a β-(In0.25Ga0.75)2O3/β-Al1.25In0.5Ga0.25O3 heterostructure, coherently strained to (010)-oriented β-Al0.5Ga1.5O3 was studied in an ML model of a dielectric-dependent hybrid + SOC (remark: this method failed a lab check), where its valence band offset Ev(first layer) − Ev(second layer) equals 0.19 eV.
a LaGa0.25Y0.75O3/KTa0.5Sb0.5O3 heterostructure, coherently strained to (001)-oriented SrTiO3 was studied in an ML model of a dielectric-dependent hybrid + SOC (remark: this method failed a lab check), where its valence band offset Ev(first layer) − Ev(second layer) equals 0.60 eV.